About these data: all values are estimated by a machine-learned model of the named method and are neither calculated nor measured. Some random noise has been added.

For reference, the ML-DFT (r2SCAN) interface segregation energy for the a-Tm0.7Al0.3O0.91N0.39/SiGe3(001) interface with selenium on a host lattice site (remark: an idealized interface; a learned potential made the glass) is -2.7 eV.
As for a substitutional selenium atom in the interfacial region of In/Si(110) (remark: an idealized interface), the interface segregation energy (lowest-energy interface site minus semiconductor bulk site) with ML-DFT (r2SCAN) comes out at -2.8 eV.
System: a single vanadium interstitial at the interface of SiGe(100) with an overlayer of a-Al0.9Mg0.1O1.45 (remark: an idealized interface; a learned potential made the glass); functional: ML-DFT (r2SCAN); segregation energy (final minus initial energy as the dopant leaves the semiconductor interior for the best interface site): -2.2 eV.
The ML-DFT (r2SCAN) data give the interface segregation energy (lowest-energy interface site minus semiconductor bulk site) for Ca on SiGe(100) with one vanadium atom in an interstitial position at the interface (remark: an idealized interface) as -1.47 eV.
The ML-DFT (r2SCAN) prediction for the interface segregation energy (referenced to the dopant inside the semiconductor, negative if the best interface site attracts it) of interstitial gold located at the Si(100)/Hf boundary (remark: an idealized interface) is -3.1 eV.
The interface segregation energy (referenced to the dopant inside the semiconductor, negative if the best interface site attracts it) that ML-DFT (r2SCAN) assigns to germanium at a site normally held by Si at the buried interface of Y5Ge3-covered Si(111) (remark: an idealized interface) is about -0.2 eV.
ML-DFT (r2SCAN) | the Pd2B (relaxed from COD 1511294)/Si(100) interface with interstitial oxygen (remark: an idealized interface) | minimum segregation energy (interface minus semiconductor interior, at the most favourable site) | -0.63 eV
The ML-DFT (r2SCAN) functional places the interfacial segregation energy (energy at the preferred interface site, taking the semiconductor interior as zero) for an extra carbon atom between lattice sites at the interface that SiGe(100) forms with YGa6 (remark: an idealized interface) at -1.7 eV.
